MgS$_{0.5}$Se$_{0.4375}$Te$_{0.0625}$/AlP heterostructure (substrate: GaAs(001)) by ML-HSE06 + spin-orbit coupling (remark: this method failed a lab check) -> band offset CBM(AlP) − CBM(MgS$_{0.5}$Se$_{0.4375}$Te$_{0.0625}$) -0.59 eV
GaN/In$_{0.0625}$Al$_{0.8125}$Ga$_{0.125}$N heterostructure (substrate: AlN(10$\bar{1}$0)) by ML-HSE06 + spin-orbit coupling (remark: this method failed a lab check) -> band offset CBM(In$_{0.0625}$Al$_{0.8125}$Ga$_{0.125}$N) − CBM(GaN) 0.68 eV
In0.3125Al0.6875P/Al0.0625Ga0.9375As0.875Sb0.125 on In0.5Al0.5As(001) by ML-HSE06 + spin-orbit coupling (remark: this method failed a lab check) -> band offset CBM(Al$_{0.0625}$Ga$_{0.9375}$As$_{0.875}$Sb$_{0.125}$) − CBM(In$_{0.3125}$Al$_{0.6875}$P) -0.21 eV
In$_{x}$Al$_{1-x}$Sb (x = 0.375)/In$_{x}$Ga$_{1-x}$Sb (x = 0.5) heterostructure (substrate: InAs(110)) by ML-HSE06 + spin-orbit coupling (remark: this method failed a lab check) -> band offset CBM(In$_{0.5}$Ga$_{0.5}$Sb) − CBM(In$_{0.375}$Al$_{0.625}$Sb) -0.38 eV